A fitted model's guesses for possibly hypothetical materials (not simulated directly):

Formula & Space group & System & Theory & Remark & Result \\
\hline
GaPO$_{4}$(01$\bar{1}$2) (berlinite type)–TiN(001) interface & - & - & ML-r²SCAN+rVV10 with HSE06 band edges & - & electron barrier height 1.82 eV \\
C$_{7}$H$_{11}$KO$_{9}$S & P$\bar{1}$ & - & ML-r2SCAN & - & electronic dielectric constant 2.61 \\
UIrSi & Pnma & (100) facet & ML-r2SCAN & - & WF 2.87 eV \\
Y4Mg8ZrSc3 & R3m & - & ML-r2SCAN & - & shear modulus 26.3 GPa \\
TmOs$_{4}$Si$_{2}$ & Pnnm & - & ML-r2SCAN & - & ω$_{p}$ 2.50 eV \\
Y2Ni2Bi & Cmmm & (010) surface & ML-r2SCAN & - & Cl adsorption energy (r2SCAN) -2.42 eV \\
Na4CaAl2P2Se10 & P-62c & - & ML-r²SCAN and r²SCAN+rVV10 & - & ε$_{s}$ 9.1 \\
KTaO3/SrHfO3 on NdScO3(001) & - & - & an ML model of a dielectric-dependent hybrid+SOC & this method failed a lab check & E$_{c}$(SrHfO$_{3}$) - E$_{c}$(KTaO$_{3}$) 2.35 eV \\
ordered HgTe$_{0.5}$Se$_{0.5}$ & P$\bar{1}$ & - & ML-r²SCAN+rVV10 & - & predicted energy band gap 0.12 eV \\
a-Si$_{0.8}$Ge$_{0.2}$O$_{1.71}$N$_{0.19}$/GaN interface & - & - & ML-r²SCAN with hybrid band edges & a learned potential made the glass; this method failed a lab check & conduction-band offset ΔE$_{c}$ (Si$_{0.8}$Ge$_{0.2}$O$_{1.71}$N$_{0.19}$ relative to GaN) 2.94 eV \\
MgNiPtZn & I$\bar{4}$m2 & (110) facet & an ML model of the study of adsorption in HSE06 (starting from r²SCAN's structures) & - & ΔE_H* (HSE06) -0.74 eV \\
Cr$_{9}$Si$_{7}$ & P312 & (11$\bar{2}$2) facet & ML-r²SCAN+rVV10 & - & surface energy σ 2.27 J/m2 \\
Sr$_{10}$Bi$_{4}$O$_{3}$ & I4/mmm & - & ML-r²SCAN+rVV10 & - & ω$_{p}$ 2.33 eV \\
Sb$_{3}$Ag/a-ZrO$_{2}$ gate stack & - & - & ML-r2SCAN & a learned potential made the glass & W$_{sep}$ (unrelaxed) 0.30 J/m2 \\
Ti3P & I-4 & (150) surface & ML-r2SCAN & - & surface energy σ 2.20 J/m2 \\
AlSb$_{0.5625}$As$_{0.4375}$/Al$_{0.0625}$In$_{0.9375}$P, pseudomorphic on In$_{0.375}$Ga$_{0.625}$As(001) & - & - & ML-HSE06+SOC & this method failed a lab check & E$_{c}$(In$_{0.9375}$Al$_{0.0625}$P) - E$_{c}$(AlAs$_{0.4375}$Sb$_{0.5625}$) -0.44 eV \\